NaTlO2(10-14)/TaON(100) interface by ML-r2SCAN+rVV10 -> interfacial dipole shift -2.18 eV
ScSe(100)/ZnAl2Se4(001) interface, fit 2 by ML-r2SCAN+rVV10 -> interfacial dipole shift -1.24 eV